Estimated by a model fitted to DFT

Compound, Functional, Work of separation W_sep [J/m²]
PaIr₃(110) on Pd(111), surrogate r2SCAN+rVV10, 4.19